Machine-learning estimates, not calculations

| compound | symmetry | system | functional | result |
|---|---|---|---|---|
| 4H-SiC | P63mc | Ga on Si's site next to Te on Si's site | ML-predicted hybrid DFT (HSE06) | binding energy E_b for Ga_{Si}^{-} + Te_{Si}^{0} -> (Ga_{Si}-Te_{Si})^{-} (energy released on pairing) 0.13 eV |
| alpha-quartz SiO2 | P3221 | C on Si's site next to interstitial Li | ML-predicted hybrid DFT (HSE06) | binding energy E_b for n-type limit, E_F = E_c (energy released on pairing) 2.07 eV |